Properties predicted by machine learning for possibly hypothetical materials (not first-principles results).

Calculations on amorphous Y54Al29Ti17 oxide with ML-r²SCAN with HSE06's shift (remark: a learned potential made the glass; this method failed a lab check) yield an estimated optical band gap (Tauc) of 4.61 eV.

Calculations on melt-quenched amorphous 58.7Ga2O3·27SnO2·14.3WO3 with ML-r²SCAN with HSE06's shift (remark: a learned potential made the glass; this method failed a lab check) yield an estimated optical band gap (Tauc) of 3.63 eV.

With ML-r²SCAN with HSE06's shift, we obtain for amorphous Si63Ba37 oxynitride with 31% N (remark: a learned potential made the glass; this method failed a lab check) an estimated optical band gap (Tauc) of 4.64 eV.

Calculations on amorphous Ta40C37Si18La5 oxide with ML-r²SCAN with HSE06's shift (remark: a learned potential made the glass; this method failed a lab check) yield an estimated optical band gap (Tauc) of 4.94 eV.

With ML-r²SCAN with HSE06's shift, we obtain for amorphous Bi79La14Nb7 oxide (remark: a learned potential made the glass; this method failed a lab check) an estimated optical band gap (Tauc) of 3.11 eV.

Calculations on amorphous Hf88Mg9La3 oxide with ML-r²SCAN with HSE06's shift (remark: a learned potential made the glass; this method failed a lab check) yield an estimated optical band gap (Tauc) of 5.53 eV.

Calculations on melt-quenched amorphous Si0.65Al0.23Ca0.12O0.481N0.856 with ML-r²SCAN with HSE06's shift (remark: a learned potential made the glass; this method failed a lab check) yield an estimated optical band gap (Tauc) of 4.87 eV.

With ML-r²SCAN with HSE06's shift, we obtain for melt-quenched amorphous 91.3HfO2·7.6Ta2O5·1.1Al2O3 (remark: a learned potential made the glass; this method failed a lab check) an estimated optical band gap (Tauc) of 5.07 eV.

Calculations on melt-quenched amorphous Sb66Te34 with ML-r²SCAN with HSE06's shift (remark: a learned potential made the glass; this method failed a lab check) yield an estimated optical band gap (Tauc) of 0.31 eV.

Calculations on amorphous Cu61Al18P16Si5 oxide with ML-r²SCAN with HSE06's shift (remark: a learned potential made the glass; this method failed a lab check) yield an estimated optical band gap (Tauc) of 3.98 eV.

With ML-r²SCAN with HSE06's shift, we obtain for melt-quenched amorphous Si0.58Al0.27Hf0.15O0.837N0.685 (remark: a learned potential made the glass; this method failed a lab check) an estimated optical band gap (Tauc) of 4.32 eV.

With ML-r²SCAN with HSE06's shift, we obtain for amorphous Na64Si30P6 oxide (remark: a learned potential made the glass; this method failed a lab check) an estimated optical band gap (Tauc) of 4.97 eV.